A fitted model's guesses for known or invented materials (not calculations).

Calculations on Ti4Ni3Ru [P4/mmm] with ML-DFT (r2SCAN) yield an elastic shear modulus of 53 GPa.
Calculations on BiGa2OF7 [Imm2] with ML-DFT (r2SCAN) yield an ε(0) of 10.2.
With ML-DFT (r2SCAN), we obtain for V4AlSiC2 [Cmmm] a room-temperature resistivity of 29.6 μΩ cm.
Calculations on the (211) surface plane of Ta18NiPd3Au2 [Pm-3] with ML-DFT (r2SCAN) yield a work function Φ of 4.08 eV.